Formula, Theory, ρ [g/cm³]
amorphous SiAsTeSe (atomic ratio Si:As:Te:Se = 7:10:57:26), an ML model of a learned potential, 4.98
amorphous Ge₂₅.₇Ti₇.₇O₆₆.₇, an ML model of a learned potential, 3.34
amorphous La₂₁.₄Si₁₄.₅Ti₂.₃O₅₄.₄N₇.₄, an ML model of a learned potential, 4.99
amorphous Ge₂₆.₇Mg₇.₂Y₂.₂O₆₃.₉, an ML model of a learned potential, 3.57
amorphous Sr₂₆.₄Si₁₅.₂La₃.₁O₄₃.₂N₁₂.₂, an ML model of a learned potential, 4.14
amorphous GaGeAsSe (atomic ratio Ga:Ge:As:Se = 15:15:4:66), an ML model of a learned potential, 4.26
amorphous Si76Al17Sc7 oxynitride with 34% N, an ML model of a learned potential, 2.71
amorphous Se66Ti34 oxide, an ML model of a learned potential, 3.86
amorphous Ge₃₂.₇Mg₁O₆₆.₃, an ML model of a learned potential, 3.13
amorphous Si34Mg33Al25Ta8 oxide, an ML model of a learned potential, 3.21
amorphous GeSe (atomic ratio Ge:Se = 22:78), an ML model of a learned potential, 3.93
amorphous La50Sb50 oxynitride with 13% N, an ML model of a learned potential, 5.50
amorphous 65.8MgO·30.2Al2O3·4Ta2O5, an ML model of a learned potential, 3.44
amorphous GaAsSbSe (atomic ratio Ga:As:Sb:Se = 5:17:19:59), an ML model of a learned potential, 4.78
amorphous SiAsTeSe (atomic ratio Si:As:Te:Se = 6:7:26:61), an ML model of a learned potential, 4.48
amorphous Ta₁₁.₉Ti₉.₇Si₅.₅Y₅.₂O₆₇.₈, an ML model of a learned potential, 5.26
amorphous GaGeTeS (atomic ratio Ga:Ge:Te:S = 8:5:34:53), an ML model of a learned potential, 3.97
amorphous Si₂₇.₃Sc₁₁.₇O₃₉.₁N₂₂, an ML model of a learned potential, 2.96
amorphous La₃₁.₂Y₆.₄Al₂.₄O₆₀, an ML model of a learned potential, 5.59
amorphous Si55Sr43La2 oxide, an ML model of a learned potential, 3.46
amorphous SiAsSbTeS (atomic ratio Si:As:Sb:Te:S = 11:23:37:5:24), an ML model of a learned potential, 4.49
amorphous Si₁₄.₂Ti₉.₅Al₆.₉Sr₅.₈O₆₃.₆, an ML model of a learned potential, 3.12
amorphous Si81Y19 oxynitride with 6% N, an ML model of a learned potential, 2.80
amorphous ScGeS (atomic ratio Sc:Ge:S = 15:11:74), an ML model of a learned potential, 2.47
amorphous Sb₃Se₇, an ML model of a learned potential, 5.10
amorphous GeAsS (atomic ratio Ge:As:S = 25:21:54), an ML model of a learned potential, 3.08
amorphous As11Te74Se6S9, an ML model of a learned potential, 5.43
amorphous Al₃₂.₉Y₈.₇O₅₀.₂N₈.₂, an ML model of a learned potential, 3.53
amorphous Se58Al42 oxide, an ML model of a learned potential, 3.30
amorphous GaSiAsTeS (atomic ratio Ga:Si:As:Te:S = 9:22:22:11:36), an ML model of a learned potential, 3.12
amorphous As73Ta27 oxynitride with 8% N, an ML model of a learned potential, 4.75
amorphous GeSiS (atomic ratio Ge:Si:S = 16:28:56), an ML model of a learned potential, 2.10